Wherever a method is named below, the value is a machine-learned estimate of what it would give, not a calculation or measurement. Some random noise has been added.

Note that the ML-estimated r²SCAN+rVV10 relaxed work of adhesion for a film of CuAu (101) on YOF (0001) with 8.9e14 atoms/cm² of Cl at the interface (remark: this method failed a lab check: a work of adhesion's change between two substrates) is about 0.5 J m-2.
Within ML-estimated r2SCAN, the relaxed work of separation (cost per unit area of detaching the film, with the impurity on the more favourable face) for the Ni (111)/AlN (10-10) boundary decorated with Al at a coverage of 0.38 ML (remark: not checked against measurements) comes to about 2.3 J m-2.
If ML-estimated r²SCAN+rVV10 is used for Cu (111) deposited over H impurities at 7.8e14 cm⁻² on B-terminated HfB2 (0001) (remark: this method has passed no lab check, and failed one on pairs that react), the resulting relaxed work of separation (impurity left on the energetically preferred surface) is 2.28 J m-2.
For Nb (110) on LaOCl (001) with a sheet density of 1.0e15 B atoms per cm² between them (remark: this method failed a lab check: a work of adhesion's change between two substrates), the relaxed work of separation at the ML-estimated r²SCAN+rVV10 level of theory is about 0.60 J m-2.
Within ML-estimated r²SCAN+rVV10, the relaxed work of separation (cost per unit area of detaching the film, with the impurity on the more favourable face) for the interface between Ni (111) and BaF2 (111) containing an amount of O equivalent to 2/3 ML (remark: this method failed a lab check: a work of adhesion's change between two substrates) comes to 0.6 J m-2.
In ML-estimated r2SCAN, the relaxed work of separation (cost per unit area of detaching the film, with the impurity on the more favourable face) associated with K (110) deposited over 3.3e14 Si atoms per square centimetre on C-terminated W2C (110) (remark: not checked against measurements) is 1.3 J m-2.
The table lists the ML-estimated r2SCAN relaxed separation work (lower of the values for leaving the impurity on the film or on the substrate) for an interface holding 1.1e15 B atoms per square centimetre between Au (001) and VB (111) (remark: not checked against measurements) as 2.31 J m-2.
